Estimated by a model fitted to DFT

We ran ML-r²SCAN+rVV10 on VFeSb(110)/lanthanum gallate (100) and found that its work of separation is 2.2 J/m^2.

When TbMg(100)/LaZn(110) is calculated with ML-r²SCAN+rVV10, the work of separation is 2 J/m^2.

When I4/mmm MoSi2(001) on I41md NbP(101) is calculated with ML-r²SCAN+rVV10, the work of separation is 3.1 J/m^2.

We ran ML-r²SCAN+rVV10 on barium hexafluorogermanate (11$\bar{2}$0)/barium zinc oxysulfide (110) and found that its work of separation is 0.4 J/m^2.

When dititanium oxide (01$\bar{1}$1)/Cu$_2$HgSiTe$_4$(110) is calculated with ML-r²SCAN+rVV10 (remark: this method failed a lab check: work of separation), the work of separation is 1.9 J/m^2.

We ran ML-r²SCAN+rVV10 on I4/mmm In(110) on P4/mmm K2PtCl4(001) (remark: this method failed a lab check: work of separation) and found that its work of separation is 0.2 J/m^2.

We ran ML-r²SCAN+rVV10 on Ti$_2$GaC(0001)/copper aluminum ditelluride (103) (remark: this method failed a lab check: work of separation) and found that its work of separation is 2.8 J/m^2.

We ran ML-r²SCAN+rVV10 on Co$_2$MnAl(100)/barium selenide (100) (remark: this method failed a lab check: work of separation) and found that its work of separation is 1.1 J/m^2.

When Ti-terminated Ti$_2$SC(0001) (211 MAX structure) covered by Cu$_3$Au(111) is calculated with ML-r²SCAN+rVV10 (remark: this method has passed no lab check, and failed one on pairs that react), the work of separation is 3.9 J/m^2.

We ran ML-r²SCAN+rVV10 on I-42d CuAlSe2(101) on Fm-3m KH(110) and found that its work of separation is 0.9 J/m^2.

We ran ML-r²SCAN+rVV10 on PtCoO$_2$(0001)/copper aluminum ditelluride (110) (remark: this method failed a lab check: work of separation) and found that its work of separation is 3.2 J/m^2.

When MgPd(110)/ThIr$_5$(11$\bar{2}$1) is calculated with ML-r²SCAN+rVV10, the work of separation is 3.2 J/m^2.

When Zr$_3$Te(101)/iridium monosilicide (010) is calculated with ML-r²SCAN+rVV10, the work of separation is 3.7 J/m^2.

When boron nitride (110) (zinc blende structure) covered by barium(110) is calculated with ML-r²SCAN+rVV10 (remark: this method failed its lab check), the work of separation is 1.3 J/m^2.

When silver thiophosphate (100)/silver oxide (100) is calculated with ML-r²SCAN+rVV10, the work of separation is 1.2 J/m^2.

We ran ML-r²SCAN+rVV10 on Fddd TiSi2(111) on Fm-3m Pd(100) and found that its work of separation is 4.4 J/m^2.

We ran ML-r²SCAN+rVV10 on dicalcium germanide (100)/silicon carbide (110) [F$\bar{4}$3m] and found that its work of separation is 1.6 J/m^2.

When hafnium diboride (10$\bar{1}$1)/tantalum diarsenide (10$\bar{1}$) is calculated with ML-r²SCAN+rVV10, the work of separation is 2 J/m^2.

We ran ML-r²SCAN+rVV10 on scandium arsenide (100)/Hf$_5$Te$_4$(110) and found that its work of separation is 1.1 J/m^2.

We ran ML-r²SCAN+rVV10 on magnesium aluminate (100)/barium oxide (100) and found that its work of separation is 1.6 J/m^2.

When CoSn(0001)/Ag$_3$Sn(100) is calculated with ML-r²SCAN+rVV10, the work of separation is 2.3 J/m^2.

When Pm-3m Ni3Ge(110) on Immm Sr2PdO3(001) is calculated with ML-r²SCAN+rVV10 (remark: this method failed a lab check: work of separation), the work of separation is 1.9 J/m^2.

We ran ML-r²SCAN+rVV10 on vanadium disilicide (11$\bar{2}$1) (C40 structure) covered by rhodium(111) (remark: this method has passed no lab check, and failed one on pairs that react) and found that its work of separation is 5.1 J/m^2.

When SrMg(110)/hafnium dihydride (112) is calculated with ML-r²SCAN+rVV10, the work of separation is 1.7 J/m^2.

We ran ML-r²SCAN+rVV10 on Mo$_3$Ga(110)/cubic cesium lead bromide (110) (remark: this method failed a lab check: work of separation) and found that its work of separation is 1.4 J/m^2.

When silver(111)/thorium(IV) phosphide (110) is calculated with ML-r²SCAN+rVV10 (remark: this method failed a lab check: work of separation), the work of separation is 1.5 J/m^2.

When ditantalum silicide (101)/diyttrium carbide (0001) is calculated with ML-r²SCAN+rVV10, the work of separation is 2.8 J/m^2.

When HfRu(110)/tantalum carbide (100) is calculated with ML-r²SCAN+rVV10, the work of separation is 3.4 J/m^2.

When I4/mcm Mo2B(101) on R-3m Ti5Al2C3(0001) is calculated with ML-r²SCAN+rVV10, the work of separation is 4.7 J/m^2.

We ran ML-r²SCAN+rVV10 on SrPd$_2$(111)/scandium trialuminide (100) and found that its work of separation is 2.3 J/m^2.

We ran ML-r²SCAN+rVV10 on Hf$_3$Te$_2$(001)/Pd$_3$Te$_2$(010) and found that its work of separation is 0.7 J/m^2.

When Ru$_2$Si(010)/ZnPtF$_6$(01$\bar{1}$2) is calculated with ML-r²SCAN+rVV10 (remark: this method failed a lab check: work of separation), the work of separation is 1.2 J/m^2.